Approximate values: calculated results with some random noise added.

Method: approximate HSE06 hybrid DFT; property: binding energy (positive if they attract) (Fermi level at mid-gap); structure: the Ge_Ga–Va_Ga center in beta-gallia (remark: the host may rearrange around v_Ga(-2); v_Ga can rearrange into a lower defect); value: about 2.25 eV.
The work of separation obtained with approximate r2SCAN+rVV10 for the SrGeTeO₆(0001)/BaAgSb(101̄0) interface is 0.37 J/m².
The binding energy (positive if they attract) (Mg_In(0) + v_O(+2) → Mg_In–v_O(+2)) that approximate PBE0 assigns to Mg on In's site next to a vacancy of O in bixbyite In2O3 (Ia-3) is about 0.4 eV.
Density functional theory with approximate r2SCAN (VASP, relaxed, force limit: 0.01, spin orbit: False) puts the shift of the electron barrier for substitutional In on Si site 4 of plane 3, with 4 Si nearest neighbors, in sample 1 of an amorphous Ti₀.₆₂Si₀.₃₈ contact to Si at 0.3 eV.
Applied to the Si_Y–Va_Y center in cubic yttrium(III) oxide (Ia3̄, no. 206) (remark: the host may rearrange around Si_Y–v_Y(+1)), approximate HSE06 hybrid DFT gives the transition level above valence band (+1/-2) as 2.12 eV.
Property: hole barrier from the lower sheet into the upper; system: MoₓW₁₋ₓTe₂ (x = 0.75)/MoSeTe bilayer (remark: this method failed a lab check: barrier for holes); approximate r2SCAN+rVV10 with HSE06 band edges value: 0.70 eV.
With approximate HSE06 hybrid DFT, the metastable transition level below conduction band (0/-1) for the P_Te–P_Te center in zinc telluride (ZnTe) (F4̄3m, no. 216) (remark: a level of P_Te–P_Te(-1) may be missing; a lower state of P_Te–P_Te(-1) may be missing) is 1.6 eV.
Evaluating the binding energy (positive if they attract) (Fermi level at mid-gap) for the In_Ga–Se_As center in ZB gallium(III) arsenide with approximate HSE06 hybrid DFT gives 0.1 eV.
Method: approximate r2SCAN meta-GGA; property: segregation energy (from the interior of Si0.25Ge0.75); structure: Ge on (001)-oriented Si₀.₂₅Ge₀.₇₅ with Se occupying Ge or Si lattice sites at the interface (sheet concentration of 0.79×10¹⁴ atoms/cm²) (remark: the alloy is an ordered stand-in); value: about -0.01 eV.
The electron barrier from the lower sheet into the upper obtained with approximate r2SCAN+rVV10 with HSE06 band edges for BiOCl on PbO is -2.2 eV.
Turning to the N_O–Va_O center in monoclinic zirconium oxide, the approximate r2SCAN meta-GGA binding energy (positive if they attract) (N_O(-1) + v_O(+1) → N_O–v_O(0)) amounts to 0.3 eV.
Approximate HSE06 hybrid DFT puts the binding energy (positive if they attract) (Ag_Zn(-1) + H_i(+1) → Ag_Zn–H_i(0)) for the Ag_Zn–Hᵢ center in zincite (zinc(II) oxide) at 1.11 eV.
Our approximate r2SCAN+rVV10 estimate of the work of separation for the Nb₅B₆(010)/RuO₂(110) interface is about 4.76 J/m².
